A fitted model's guesses for possibly hypothetical materials (not calculations):

## amorphous La46Hf34Ta20 oxide
ML-r2SCAN with HSE06's shift results
remark: a learned potential made the glass; this method failed a lab check
estimated Tauc gap energy ET: 5.19 eV

## amorphous Al2O3–In2O3 (55 mol% Al2O3, 45 mol% In2O3)
ML-r2SCAN with HSE06's shift results
remark: a learned potential made the glass; this method failed a lab check
estimated Tauc gap energy ET: 3.22 eV

## amorphous (SiO2)0.45(BaO)0.28(SrO)0.27
ML-r2SCAN with HSE06's shift results
remark: a learned potential made the glass; this method failed a lab check
estimated Tauc gap energy ET: 5.68 eV

## amorphous Hf84B16 oxide
ML-r2SCAN with HSE06's shift results
remark: a learned potential made the glass; this method failed a lab check
estimated Tauc gap energy ET: 5.54 eV

## amorphous Nb60Ti18Si12W10 oxide
ML-r2SCAN with HSE06's shift results
remark: a learned potential made the glass; this method failed a lab check
estimated Tauc gap energy ET: 4.14 eV

## amorphous Ge37Te27Se23H13 (at.%)
ML-r2SCAN with HSE06's shift results
remark: a learned potential made the glass; this method failed a lab check
estimated Tauc gap energy ET: 0.84 eV

## amorphous (Ta2O5)0.333(BaO)0.293(ZnO)0.253(HfO2)0.12
ML-r2SCAN with HSE06's shift results
remark: a learned potential made the glass; this method failed a lab check
estimated Tauc gap energy ET: 4.94 eV

## amorphous Ti0.59Al0.41O1.09N0.47
ML-r2SCAN with HSE06's shift results
remark: a learned potential made the glass; this method failed a lab check
estimated Tauc gap energy ET: 3.38 eV

## amorphous (GeO2)0.671(Al2O3)0.22(WO3)0.11
ML-r2SCAN with HSE06's shift results
remark: a learned potential made the glass; this method failed a lab check
estimated Tauc gap energy ET: 4.67 eV

## amorphous (ZrO2)0.83(Y2O3)0.17
ML-r2SCAN with HSE06's shift results
remark: a learned potential made the glass; this method failed a lab check
estimated Tauc gap energy ET: 5.16 eV

## amorphous In29Ba15Si56 (at.%)
ML-r2SCAN with HSE06's shift results
remark: a learned potential made the glass; this method failed a lab check
estimated Tauc gap energy ET: 1.22 eV

## amorphous Hf55Sn11Te22Se12 (at.%)
ML-r2SCAN with HSE06's shift results
remark: a learned potential made the glass; this method failed a lab check
estimated Tauc gap energy ET: 2.15 eV